Neural-network predictions for real and hypothetical materials.

ML-r2SCAN gives AgScTiSe4 (Imma, no. 74) a Debye temperature θ_D from the average phonon frequency of 283 K.